Rough figures, taken from calculations and perturbed at random

approximate HSE06 gives Bi in place of one Si atom paired with P at a Si site in silicon a charge-conserving binding energy for Bi_Si(+1) + P_Si(+1) → Bi_Si–P_Si(+2) of -0.33 eV.